ML-r²SCAN predicts that the praseodymium yttrium copper silicide Pr₁₅YCu₃Si₉ (space group Imm2) has a plasma frequency of 1.4 eV.